Estimates for ideal, clean interfaces

Within ML-predicted r2SCAN+rVV10, hexagonal Re(0001) on hexagonal Hf(10-10) is found to have a work of interfacial separation of 4.74 J m-2.
Within ML-predicted r2SCAN+rVV10, matlockite-type CaHBr(001) on cubic Xe(111) is found to have a work of interfacial separation of 0.16 J m-2.
Within ML-predicted r2SCAN+rVV10, rhombohedral As(0001) on 413 MAX phase AlTi4N3(0001) is found to have a work of interfacial separation of 2.89 J m-2.
Within ML-predicted r2SCAN+rVV10, P63/mmc SrAgP(10-10) on Fd-3m Si(100) is found to have a work of interfacial separation of 1.62 J m-2.
Within ML-predicted r2SCAN+rVV10, cubic Ir(110) on cubic LaN(100) (remark: this method failed a lab check: work of separation) is found to have a work of interfacial separation of 2.84 J m-2.
Within ML-predicted r2SCAN+rVV10, Pnma IrGe(001) on Fm-3m PaN(100) is found to have a work of interfacial separation of 2.77 J m-2.
hexagonal ScB2(11-20) on tetragonal BiOI(001) was studied in ML-predicted r2SCAN+rVV10 (remark: this method failed a lab check: work of separation), where its work of interfacial separation equals 0.53 J m-2.
Within ML-predicted r2SCAN+rVV10, cubic YMg(110) on rhombohedral Ba3Nb2O8(0001) (remark: this method failed a lab check: work of separation) is found to have a work of interfacial separation of 0.98 J m-2.
cubic VFeSb(100) on half-Heusler LiAlSi(100) was studied in ML-predicted r2SCAN+rVV10, where its work of interfacial separation equals 3.1 J m-2.
hexagonal Re(0001) on orthorhombic FeAl3Si2(110) was studied in ML-predicted r2SCAN+rVV10, where its work of interfacial separation equals 4.23 J m-2.
Within ML-predicted r2SCAN+rVV10, B2 ThTe(110) on cubic HfB12(110) is found to have a work of interfacial separation of 3.87 J m-2.
cuprite Cu2O(110) on tetragonal PtS(101) was studied in ML-predicted r2SCAN+rVV10, where its work of interfacial separation equals 1.41 J m-2.
cubic YMg(110) on cubic Mg2Si(111) was studied in ML-predicted r2SCAN+rVV10 (remark: this method failed a lab check: work of separation), where its work of interfacial separation equals 1.34 J m-2.
full-Heusler Co2FeAl(111) on hexagonal ScTe(10-10) was studied in ML-predicted r2SCAN+rVV10, where its work of interfacial separation equals 2.13 J m-2.
Within ML-predicted r2SCAN+rVV10, L12 NbRh3(111) on Cu3Au-type NbIr3(100) is found to have a work of interfacial separation of 5.48 J m-2.
Within ML-predicted r2SCAN+rVV10, bcc Cr(110) on cubic ScAl3(111) is found to have a work of interfacial separation of 3.22 J m-2.
cubic FeNi3(100) on orthorhombic BaCeO3(001) was studied in ML-predicted r2SCAN+rVV10 (remark: this method failed a lab check: work of separation), where its work of interfacial separation equals 1.96 J m-2.
Im-3m Ta(110) on C2/m Ta2Te3(20-1) was studied in ML-predicted r2SCAN+rVV10, where its work of interfacial separation equals 1.47 J m-2.
Within ML-predicted r2SCAN+rVV10, Ti-terminated Ti2SC(0001) (211 MAX structure) covered by Pb(111) (remark: this method has passed no lab check, and failed one on pairs that react) is found to have a work of separation (WoS) of 2.6 J m-2.
Within ML-predicted r2SCAN+rVV10, orthorhombic Ni2Si(001) on tetragonal Ba2HfS4(001) (remark: this method failed a lab check: work of separation) is found to have a work of interfacial separation of 1.37 J m-2.
Cmcm HfSi2(010) on C2/m Nb6C5(021) was studied in ML-predicted r2SCAN+rVV10, where its work of interfacial separation equals 3.16 J m-2.
Within ML-predicted r2SCAN+rVV10, tetragonal TaO2(100) on tetragonal AgGaS2(103) (remark: this method failed a lab check: work of separation) is found to have a work of interfacial separation of 0.97 J m-2.
orthorhombic NiGe(001) on tetragonal NbRu(110) was studied in ML-predicted r2SCAN+rVV10, where its work of interfacial separation equals 3.62 J m-2.
Within ML-predicted r2SCAN+rVV10, tetragonal InGaSb2(100) [zincblende (110)] on monoclinic BaBiO3(010) is found to have a work of interfacial separation of 1.35 J m-2.
orthorhombic CaSO4(001) on trigonal BaMg2As2(0001) was studied in ML-predicted r2SCAN+rVV10, where its work of interfacial separation equals 0.45 J m-2.
Within ML-predicted r2SCAN+rVV10, P63/mmc Re(0001) on Fm-3m TbTe(100) is found to have a work of interfacial separation of 2.17 J m-2.
Within ML-predicted r2SCAN+rVV10, tetragonal InGaAs2(001) [zincblende (100)] on cubic ZnSe(110) is found to have a work of interfacial separation of 0.48 J m-2.
Within ML-predicted r2SCAN+rVV10, Pmmn Cu3Al(001) on Pm-3n Mo3Si(110) is found to have a work of interfacial separation of 4.1 J m-2.
cubic LaSe(100) on tetragonal CuBSe2(101) was studied in ML-predicted r2SCAN+rVV10 (remark: this method failed a lab check: work of separation), where its work of interfacial separation equals 1.13 J m-2.
P63/mmc TaS2(0001) on Pnma YCuS2(001) was studied in ML-predicted r2SCAN+rVV10 (remark: this method failed a lab check: work of separation), where its work of interfacial separation equals 0.33 J m-2.
Within ML-predicted r2SCAN+rVV10, tetragonal MgF2(110) on half-Heusler YPtSb(110) is found to have a work of interfacial separation of 1.11 J m-2.
cubic RhSi(111) on cubic C(111) was studied in ML-predicted r2SCAN+rVV10 (remark: this method failed a lab check: work of separation), where its work of interfacial separation equals 4.53 J m-2.